Values estimated by a neural network for real and hypothetical materials (not first-principles results):

With ML-r2SCAN+rVV10 with HSE06 band edges, we obtain for Ag(001) on LiTaO3(11−20) a Schottky barrier to the conduction band of 1.1 eV.
With ML-r2SCAN+rVV10, we obtain for amorphous Sb18P46Te36 (at.%) (remark: a learned potential made the glass) a formation energy E_f of 0.1 eV atom⁻¹.
Calculations on interstitial hydrogen in MoNa4Se5 in I4 with ML-DD-RSH-CAM (remark: further charges may be stable) yield a donor level (+/0) above Ev of 0.9 eV.
Calculations on ZrRuF8 in Cmmm with ML-r2SCAN+rVV10, averaged at 300 K yield a ⟨mh*⟩ of 14 m_0.
Calculations on the (11-22) surface of Hf3Mo6C8 in P-31m with ML-RPBE yield a RPBE-calculated adsorption energy E_ads for CO of -1.3 eV.
Calculations on amorphous Si0.66Te0.18Ca0.16O0.7N0.76 with ML-r2SCAN+rVV10 (remark: a learned potential made the glass) yield a volumetric mass density of 3.5 g/cm^3.
Calculations on Al2Ga in I4/mcm with ML-r2SCAN yield an electron-phonon resistivity at 300 K of 6 μΩ cm.
With ML-r2SCAN, we obtain for Pd3Sc5 in P63/mcm a formation energy of -0.7 eV atom⁻¹.